Q: What does ML-r2SCAN give for SnAg5Sc2F15 (C2, no. 5)?
A: The static k value is 9.4.

Task: estimate the ML-r²SCAN+U+rVV10 and HSE06 result for LiFeInF6 (P-1).
Answer: static k value 7.1